Estimates for ideal, clean interfaces

orthorhombic Nb2C(011)/hexagonal Ti2InN(0001) stack; surrogate r2SCAN+rVV10; work of separation: 3.66 J/m²